Surrogate-model predictions

Formula; Functional; Remark; Work of separation [J/m²]
ScS(100)/Nb5Si3(100) interface; ML-estimated r2SCAN+rVV10; -; 1.95
Cr2AlC(0001)/BaSe3(100) interface; ML-estimated r2SCAN+rVV10; this method failed a lab check: work of separation; 3.35
Ga(010)/Li3PO4(010) (lithiophosphate structure) interface; ML-estimated r2SCAN+rVV10; this method failed a lab check: a work of adhesion's change between two substrates; 0.37
Nb3Si(100)/HgIn(01-12) interface; ML-estimated r2SCAN+rVV10; -; 2.27
Sr2Si(001)/SiO2(101) (P4_12_12) interface; ML-estimated r2SCAN+rVV10; -; 2.89
I4/mmm WSi2(101) on P63/mmc WSe2(0001); ML-estimated r2SCAN+rVV10; this method failed a lab check: work of separation; 0.33
P-3m1 Co2AlSi2(0001) on P-31c Ti3O(0001); ML-estimated r2SCAN+rVV10; -; 4.43
Sc(0001)/SiO2(110) (rutile structure) interface; ML-estimated r2SCAN+rVV10; this method failed a lab check: a work of adhesion's change between two substrates; 2.63
RuAl(110) on Ta3N5(110) (pseudobrookite structure); ML-estimated r2SCAN+rVV10; this method failed its lab check; 2.32
Ta2B(001)/KTaO3(100) interface; ML-estimated r2SCAN+rVV10; this method failed a lab check: work of separation; 1
Be(0001)/NaInSe2(10-14) interface; ML-estimated r2SCAN+rVV10; this method failed a lab check: work of separation; 0.52
P-3m1 SrMg2N2(10-11) on I-42d AgInSe2(110); ML-estimated r2SCAN+rVV10; -; 0.74